formula  symmetry  case  method  remark  result
Ga4SnSb2Te  I-42m  -  ML-r²SCAN+rVV10, averaged at 300 K  -  direction-averaged hole mass 0.299 m_0
rhombohedral ZnAlAsSe  R3m, No. 160  point defect N_As  an ML model of the study of a defect (r²SCAN, against HSE06's band edges, with one trapped carrier's self-interaction removed)  further charges may be stable  E_form (mid-gap Fermi level, growth conditions favoring the defect) 2.05 eV
CaAl4O7  C2/c  Sc on Al's site, in the growth that favours it most  ML-r²SCAN with HSE06 band edges  further charges may be stable  defect formation energy at mid-gap 0.92 eV
hexagonal Y3InN2  P6_3/mmc, No. 194  -  ML-r²SCAN+rVV10  -  shear modulus G 72 GPa
rhombohedral Ca2LuBiO6  R3, No. 146  at T = 300 K  ML-r2SCAN meta-GGA  -  phonon thermal conductivity of the isotopically pure crystal 7.0 W/(m·K)
β-In0.5Ga1.5O3/β-AlIn0.5Ga0.5O3 heterostructure, strained to β-Al0.75In0.25GaO3 (−201)  -  -  an ML model of a dielectric-dependent hybrid + SOC  this method failed a lab check  valence band offset (β-In0.5Ga1.5O3 relative to β-AlIn0.5Ga0.5O3) 0.12 eV
Fe8As  I4/mmm  (001) surface  ML-r2SCAN meta-GGA  -  surface formation energy 1.72 J/m²
monoclinic SbH5  C2/c, No. 15  -  ML-r²SCAN+rVV10  -  formation energy per atom 0.20 eV per atom
triclinic Fr8H7Se3S4F  P1, No. 1  -  ML-r²SCAN+rVV10  -  formation energy per atom -1.01 eV per atom
tetragonal VAg2As2WO10  I4/mcm, No. 140  -  ML-r2SCAN meta-GGA  -  hole effective mass 8.3 m_0
Si12.2Hf8.2W7.5In3.5O68.6 glass  -  -  ML-r2SCAN meta-GGA  a learned potential made the glass  static relative permittivity ε_r 8.4
Hf21.3La9.1Si4.5O65.2 glass  -  -  ML-r²SCAN with HSE06's shift  a learned potential made the glass; this method failed a lab check  predicted Tauc gap 5.65 eV
vanadium disulfide/hafnium diselenide monolayer  -  -  ML-r²SCAN+rVV10 with HSE06 band edges  this method failed a lab check  electron barrier height 0.77 eV
N-terminated Ti3AlN(001) covered by cobalt(0001)  -  -  ML-r²SCAN+rVV10  this method failed a lab check  interface separation energy 3.42 J/m²
germanium-arsenic-tellurium-selenium glass (20 at.% Ge, 28 at.% As, 41 at.% Te and 11 at.% Se)  -  -  ML-HSE06 hybrid DFT  a learned potential made the glass  predicted band gap excluding tail states 1.47 eV
cubic Zr3Mn3In (311)  Fd-3m, No. 227  -  ML-r2SCAN meta-GGA  -  surface formation energy 1.71 J/m²
calcium sulfate (100) on an Ag3AsSe3(11-20) substrate  -  -  ML-r²SCAN+rVV10  this method failed a lab check  work of separation per unit area 0.34 J/m²
amorphous Zn51Al26Ti23 oxide  -  -  ML-r²SCAN+rVV10  a learned potential made the glass  mass density 4.46 g/cc
orthorhombic Ca5Pb15O16  Pmma, No. 51  -  ML-HSE06 hybrid DFT  -  predicted energy band gap 0.18 eV
Cr2Fe3Ge  P63/mmc  -  ML-r2SCAN meta-GGA  -  ħω_p 2.53 eV
crystalline Tc3Mo on an alumina substrate  -  -  ML-r2SCAN meta-GGA  a learned potential made the glass  unrelaxed W_sep 2.08 J/m²
osmium monosilicide (100)/barium stannate (100)  -  -  ML-r²SCAN+rVV10 with HSE06 band edges  -  valence band offset (OsSi relative to BaSnO3) 2.78 eV
orthorhombic Cd2PI  Pmma, No. 51  -  ML-HSE06+D3  -  formation energy per atom -0.32 eV per atom
Sr5SeS4  C2/m  (101) surface  ML-r²SCAN+rVV10  -  ionization energy 4.72 eV